Machine-learning estimates, not calculations

P-6m2 ZrTe(10-10) on Pm-3m HfRu(111) was studied in estimated r2SCAN+rVV10, where its interfacial work of separation equals 2.3 J/m².
Within estimated r2SCAN+rVV10, P4/mmm MnGa(001) on Fm-3m YB12(100) is found to have an interfacial work of separation of 4.52 J/m².
Within estimated r2SCAN+rVV10, P4/nmm ZrSiSe(001) on Pm-3m SmRh(100) is found to have an interfacial work of separation of 2.12 J/m².
Fm-3m DyH2(111) on F-43m AlSb(100) was studied in estimated r2SCAN+rVV10 (remark: this method failed a lab check: work of separation), where its interfacial work of separation equals 1.25 J/m².
Within estimated r2SCAN+rVV10, Fd-3m YNi2(111) on Im-3m V(100) is found to have an interfacial work of separation of 3.39 J/m².
a HfTe$_{2}$(0001)/Ho(10-11) stack was studied in estimated r2SCAN+rVV10, where its interfacial work of separation equals 1.61 J/m².
Cmcm NaAlF4(010) on R-3c LaAlO3(01-12) was studied in estimated r2SCAN+rVV10, where its interfacial work of separation equals 0.88 J/m².
Within estimated r2SCAN+rVV10, Pnma NiGe(101) on P-6m2 ZrTe(11-20) is found to have an interfacial work of separation of 2.35 J/m².
P63/mmc Ti2AlC(0001) on Pm-3m HoHg(110) was studied in estimated r2SCAN+rVV10, where its interfacial work of separation equals 3.02 J/m².
Within estimated r2SCAN+rVV10, an AlN(10-10)/SrCaGe(101) stack is found to have an interfacial work of separation of 1.87 J/m².
P21/m PbTi3O7(001) on Cmc21 K2Se3(110) was studied in estimated r2SCAN+rVV10, where its interfacial work of separation equals 0.66 J/m².
Within estimated r2SCAN+rVV10, C2/m CoGe(001) on Cmm2 V2MoO8(010) (remark: this method failed a lab check: work of separation) is found to have an interfacial work of separation of 2.12 J/m².
Within estimated r2SCAN+rVV10, an AgLaOS(102)/SrMg$_{2}$Sb$_{2}$(0001) stack is found to have an interfacial work of separation of 1.05 J/m².
a MoB$_{2}$(10-14)/TaMoN(001) stack was studied in estimated r2SCAN+rVV10, where its interfacial work of separation equals 2.5 J/m².
Within estimated r2SCAN+rVV10, an Er$_{2}$O$_{2}$Se(0001)/BaMg$_{2}$As$_{2}$(0001) stack is found to have an interfacial work of separation of 1.01 J/m².
a Zr$_{5}$Te$_{6}$(11-20)/LiPb(10-11) stack was studied in estimated r2SCAN+rVV10, where its interfacial work of separation equals 1.18 J/m².